{"compound": "R-3c alumina (0001) contacted by P6_3/mmc ZrNi3 (0001)", "method": "ML-r2SCAN+rVV10 with HSE06 band edges", "remark": "this method failed a lab check", "n-type SBH [eV]": 4.19}
{"compound": "Rb2AgSb", "space_group": "Cmcm", "method": "ML-r²SCAN", "predicted band gap [eV]": 1.48}
{"compound": "rhombohedral Ni5AlZr4YSb2As4", "space_group": "#160", "system": "temperature: 300", "method": "ML-r²SCAN", "κ_L (avg., isotopically pure, 300 K, r2SCAN-BTE) [W/(m K)]": 6.4}
{"compound": "tetragonal SrSi2 (strontium disilicide)", "space_group": "#141", "system": "(112) surface plane", "method": "ML-r²SCAN", "work function φ [eV]": 3.54}
{"compound": "Cm AlGa3N4(010) [wurtzite (11-20)] on P-3m1 Nd2O2S(0001)", "method": "ML-r2SCAN+rVV10", "remark": "this method failed a lab check", "work of separation (WoS) [J/m^2]": 1.75}
{"compound": "rhombohedral Sn3In4Be3S12", "space_group": "#146", "method": "ML-r2SCAN and r2SCAN+rVV10", "total (electronic + ionic) dielectric constant": 17.1}
{"compound": "amorphous Si73Ba15C12 oxynitride with 14% N", "method": "ML-r2SCAN+rVV10", "remark": "a learned potential made the glass", "elastic modulus [GPa]": 66}
{"compound": "TiNi3 contact to gallium arsenide (001)", "method": "ML-r2SCAN with HSE06 band edges", "remark": "this method failed a lab check", "n-type SBH [eV]": 0.62}
{"compound": "Ru(0001) on Ga2O3(0001) (corundum structure)", "method": "ML-r2SCAN+rVV10 with HSE06 band edges", "n-type SBH [eV]": 1.79}
{"compound": "R-3 barium hexafluorostannate (11-20)/F-43m cadmium sulfide (110) stack", "method": "ML-r2SCAN+rVV10", "remark": "this method failed a lab check", "work of separation (WoS) [J/m^2]": 0.37}
{"compound": "amorphous Hf29As40Th3Se28", "method": "ML-r2SCAN with HSE06's shift", "remark": "a learned potential made the glass; this method failed a lab check", "predicted optical band gap (Tauc) [eV]": 1.98}
{"compound": "amorphous SiO2/HfO2 interface modified by an oxide layer of 75 at.% Dy and 25 at.% Ce on a cation basis", "method": "ML-r²SCAN", "remark": "a learned potential made the glass; this method failed a lab check; the HfO2 is largely crystalline", "ΔV_th [V]": -0.437}